README: all listed values are machine-learned estimates of what the stated method would give and should not be cited as calculations or measurements. Some random noise has been added.

Result for the C_i defect directly beside substitutional Sb on the N site in BN (P63/mmc), ML-estimated HSE06 level, neutral complex binding energy: 1.1 eV.
With ML-estimated r2SCAN, the work of separation after relaxation for Fe(110)/Zr-ended ZrB2(0001) (aluminium diboride structure) with O at a dose of 1.2e15 cm^-2 between film and substrate (remark: not checked against measurements) is 0.9 J/m2.
Going by ML-estimated HSE06, the complex binding energy (sum of the two neutral formation energies minus that of the neutral pair) for substitutional Cd on the Si site immediately neighbouring H substituting for Si in SiGe (F-43m) should be 1.19 eV.
For reference, the ML-estimated HSE06 pairwise binding energy for the nearest-neighbour pair of Li substituting for Si and interstitial vanadium in SiGe (F-43m) (remark: all defects neutral) is 2.8 eV.
Q: What is the ML-estimated r2SCAN segregation energy for Ge on a host lattice site at the interface of Si(001) with an overlayer of PtSn2 (remark: an idealized interface)? A: about 0.2 eV.
Result for S on a host lattice site at the interface of SrGe on Si(110) (remark: an idealized interface), ML-estimated r2SCAN level, best-site segregation energy (interface minus semiconductor interior): -3.4 eV.
For the complex binding energy (sum of the two neutral formation energies minus that of the neutral pair) for the nearest-neighbour configuration of substitutional O on the Si site and a single Cu interstitial in silicon, the ML-estimated HSE06 value is 1.6 eV.
Going by ML-estimated r2SCAN, the bulk-to-interface transfer energy (dopant energy at the best interface site minus that in the semiconductor) for the CoSi (FeSi type)/SiGe(110) heterointerface hosting substitutional Sb on the Si site (remark: an idealized interface) should be about -0.9 eV.
With exchange and correlation described by ML-estimated r2SCAN, the segregation energy (best interface site versus semiconductor bulk, negative values favour pile-up) for an interface between CuAl and Si(110) containing W at an interstitial site (remark: an idealized interface) is -2.5 eV.
According to ML-estimated r2SCAN+rVV10, the relaxed work of separation for the Sb(0001)/Ta-ended ε-Fe2N-type Ta2N(0001) junction incorporating B at a coverage of 2.22 ML (remark: this method has passed no lab check, and failed one on pairs that react) equals about 1.25 J/m².
For an interstitial Hf atom at the interface of SiGe(110) with an overlayer of Ru (remark: an idealized interface), the best-site segregation energy (interface minus semiconductor interior) at the ML-estimated r2SCAN level of theory is -3.96 eV.
The entry for the Sb(0001)/RuB2(110) (ruthenium diboride structure) interface with F at an areal density of 13.7 nm^-2 (remark: this method has passed no lab check, and failed one on pairs that react) records the ML-estimated r2SCAN+rVV10 work of separation as 0.2 J/m2.
The entry for Ca at a site normally held by Ga and a vacancy on the Sb sublattice side by side in GaSb (F-43m) records the ML-estimated HSE06 pair binding energy (neutral charge states, negative if unbound) as 2.0 eV.
